Machine-learning estimates for known or invented materials.

We ran ML-r2SCAN+rVV10 on C16H12Cl2AgN8 (space group P-1) and found that its A^U is 5.4.